crystal & symmetry & functional & G [GPa] \\
\hline
Mo$_3$KSe$_3$ & P6$_3$/m, No. 176 & ML-DFT (r2SCAN) & 19.8 \\